Estimates only: a machine-learned model predicted what each named method would give, and no value below is a calculation or measurement. Some random noise has been added.

Our surrogate HSE06 estimate of the pair binding energy (energy of the isolated neutral defects minus that of the neutral pair) for a single Nb adatom and substitutional C on the S site side by side in monolayer WS2 is about 2.8 eV.
Estimated defect-defect binding energy for substitutional C on the O site immediately neighbouring an extra Ru atom between lattice sites in anatase TiO2 (remark: all defects neutral) (surrogate HSE06): about 3.66 eV.
With surrogate HSE06, the pair binding energy (energy of the isolated neutral defects minus that of the neutral pair) for the F interstitial as a nearest neighbour of Ti occupying one Be site in BeO (P63mc) is about 7.8 eV.
The surrogate HSE06 pair dissociation energy (energy needed to split the neutral pair into isolated neutral defects) for the Se_O substitutional defect immediately neighbouring a single Zn interstitial in CeO2 is 0.2 eV.
If you need the binding energy (energy released when two neutral defects form a neutral pair) for a single H atom replacing As in the first coordination shell of an extra C atom between lattice sites in InGaAs2, surrogate HSE06 gives 3.1 eV.
For the nearest-neighbour pair of Co occupying one Ca site and interstitial W in fluorite CaF2, we find the surrogate HSE06 binding energy (drop in energy from two distant neutral defects to one neutral pair) to be 2.9 eV.
When one W atom in an interstitial position and Br on the C sublattice in adjacent positions in the C lattice (remark: all defects neutral) is treated with surrogate HSE06, the defect-defect binding energy is about 1.9 eV.
Method: surrogate HSE06; property: neutral-state binding energy; structure: the nearest-neighbour pair of N at a site normally held by O and interstitial Zr in SiO2; value: about 6.2 eV.
The table lists the surrogate HSE06 neutral binding energy (referenced to the two isolated neutral defects, positive if pairing is favoured) for an extra W atom between lattice sites and the Bi-on-O substitution side by side in rutile TiO2 as about 1.2 eV.
This section concerns the Hf_i defect as a nearest neighbour of an interstitial Ag atom in wurtzite AlN, whose pair dissociation energy (energy needed to split the neutral pair into isolated neutral defects) in surrogate HSE06 is about 0.6 eV.
Estimated pair binding energy (energy of the isolated neutral defects minus that of the neutral pair) for Sc at an interstitial site and a single Pt atom replacing Si on neighbouring sites in Si2N2O (surrogate HSE06): 6.85 eV.
Here the neutral-state binding energy for Fe at an interstitial site in the first coordination shell of an interstitial Ti atom in orthorhombic Si2N2O is given by surrogate HSE06 as about 2.4 eV.
